Estimates for ideal, clean interfaces

{"formula": "HfO2 (110) (polar orthorhombic hafnia type) covered by K (110)", "xc": "ML-r2SCAN+rVV10", "remark": "this method failed a lab check: a work of adhesion's change between two substrates", "interface separation energy [J/m²]": 0.7}
{"formula": "SrS (100) (Fm-3m)/MgH2 (110) (P42/mnm) interface", "xc": "ML-r2SCAN+rVV10", "work of separation per unit area [J/m²]": 0.49}
{"formula": "Lu (10-11) (P63/mmc)/Ta (100) (Im-3m) interface", "xc": "ML-r2SCAN+rVV10", "work of separation per unit area [J/m²]": 3.7}
{"formula": "Zr3AlN (010) (Cmcm)/PtSb (10-10) (P63/mmc) interface", "xc": "ML-r2SCAN+rVV10", "work of separation per unit area [J/m²]": 3.44}
{"formula": "P63/mmc CuS(0001) on Fd-3m YNi2(111)", "xc": "ML-r2SCAN+rVV10", "work of separation per unit area [J/m²]": 3.19}
{"formula": "rock salt-structured HfC (001) covered by Pb (001)", "xc": "ML-r2SCAN+rVV10", "remark": "this method has passed no lab check, and failed one on pairs that react", "interface separation energy [J/m²]": 1.05}
{"formula": "VIr3 (111) (Pm-3m)/RuTe2 (111) (Pa-3) interface", "xc": "ML-r2SCAN+rVV10", "remark": "this method failed a lab check: work of separation", "work of separation per unit area [J/m²]": 2.46}
{"formula": "Be(0001) on Sn-ended CaSnO3(010) (orthorhombic perovskite structure)", "xc": "ML-r2SCAN+rVV10", "remark": "this method failed a lab check: a work of adhesion's change between two substrates", "interface separation energy [J/m²]": 2.35}
{"formula": "Pd3Sn (100) (Pm-3m)/KH (100) (Fm-3m) interface", "xc": "ML-r2SCAN+rVV10", "remark": "this method failed a lab check: work of separation", "work of separation per unit area [J/m²]": 1.45}
{"formula": "YNi2 (111) (Fd-3m)/Ti8C5 (01-12) (R-3m) interface", "xc": "ML-r2SCAN+rVV10", "work of separation per unit area [J/m²]": 2.71}
{"formula": "LiGa (111) (Fd-3m)/SrMg2Bi2 (10-11) (P-3m1) interface", "xc": "ML-r2SCAN+rVV10", "remark": "this method failed a lab check: work of separation", "work of separation per unit area [J/m²]": 0.66}
{"formula": "CuAlTe2 (001) (I-42d)/CdS (100) (F-43m) interface", "xc": "ML-r2SCAN+rVV10", "work of separation per unit area [J/m²]": 1.68}
{"formula": "TiIr3 (110) (Pm-3m)/V3B4 (001) (Immm) interface", "xc": "ML-r2SCAN+rVV10", "work of separation per unit area [J/m²]": 5.32}
{"formula": "Co (10-10) (P63/mmc)/Ca4Bi2O (001) (I4/mmm) interface", "xc": "ML-r2SCAN+rVV10", "remark": "this method failed a lab check: work of separation", "work of separation per unit area [J/m²]": 1.44}
{"formula": "MgAu (110) (Pm-3m)/CuInS2 (110) (I-42d) interface", "xc": "ML-r2SCAN+rVV10", "remark": "this method failed a lab check: work of separation", "work of separation per unit area [J/m²]": 1.1}
{"formula": "LaCd (110) (Pm-3m)/Si (111) (Fd-3m) interface", "xc": "ML-r2SCAN+rVV10", "remark": "this method failed a lab check: work of separation", "work of separation per unit area [J/m²]": 2.67}
{"formula": "P-3m1 BaMg2P2(0001) on Pnma ThS2(001)", "xc": "ML-r2SCAN+rVV10", "work of separation per unit area [J/m²]": 1.28}
{"formula": "ThS2 (100) (Pnma)/ZnTe (100) (F-43m) interface", "xc": "ML-r2SCAN+rVV10", "work of separation per unit area [J/m²]": 0.55}
{"formula": "R-3m Ti5Al2C3(0001) on I4/mcm Zr2Ni(101)", "xc": "ML-r2SCAN+rVV10", "work of separation per unit area [J/m²]": 3.59}
{"formula": "Nb-terminated 211 MAX-structured Nb2AlC (0001) covered by K (110)", "xc": "ML-r2SCAN+rVV10", "remark": "this method has passed no lab check, and failed one on pairs that react", "interface separation energy [J/m²]": 1.01}
{"formula": "P63/mmc Ti2AlN(0001) on P-3m1 CaMg2As2(0001)", "xc": "ML-r2SCAN+rVV10", "remark": "this method failed a lab check: work of separation", "work of separation per unit area [J/m²]": 1.94}
{"formula": "HfS2 (0001) (P-3m1)/ZnCl2 (100) (Pna21) interface", "xc": "ML-r2SCAN+rVV10", "work of separation per unit area [J/m²]": 0.32}
{"formula": "Sr (0001) (P63/mmc)/Ta2O5 (100) (C2/c) interface", "xc": "ML-r2SCAN+rVV10", "remark": "this method failed a lab check: work of separation", "work of separation per unit area [J/m²]": 1.46}
{"formula": "BaS3 (100) (P-421m)/ZnAl2O4 (100) (Fd-3m) interface", "xc": "ML-r2SCAN+rVV10", "work of separation per unit area [J/m²]": 1.28}
{"formula": "Nb4AlC3 (0001) (P63/mmc)/AgScO2 (11-20) (R-3m) interface", "xc": "ML-r2SCAN+rVV10", "remark": "this method failed a lab check: work of separation", "work of separation per unit area [J/m²]": 2.82}
{"formula": "ScN (100) (Fm-3m)/Si (110) (Fd-3m) interface", "xc": "ML-r2SCAN+rVV10", "work of separation per unit area [J/m²]": 1.71}
{"formula": "P63/mmc NbSe2(0001) on Fm-3m GdSb(100)", "xc": "ML-r2SCAN+rVV10", "work of separation per unit area [J/m²]": 1.5}
{"formula": "Cr3C (011) (Pnma)/La (100) (Fm-3m) interface", "xc": "ML-r2SCAN+rVV10", "work of separation per unit area [J/m²]": 3.37}
{"formula": "P63/mmc Dy(10-10) on P213 PtAl(100)", "xc": "ML-r2SCAN+rVV10", "work of separation per unit area [J/m²]": 3.09}
{"formula": "CaPtO3 (011) (Cmcm)/FeSi (100) (P213) interface", "xc": "ML-r2SCAN+rVV10", "work of separation per unit area [J/m²]": 3.03}
{"formula": "BaNbO3 (110) (Pm-3m)/MoO3 (100) (Pnma) interface", "xc": "ML-r2SCAN+rVV10", "remark": "this method failed a lab check: work of separation", "work of separation per unit area [J/m²]": 1.92}
{"formula": "HfN (100) (Fm-3m)/Tc (10-10) (P63/mmc) interface", "xc": "ML-r2SCAN+rVV10", "work of separation per unit area [J/m²]": 3.56}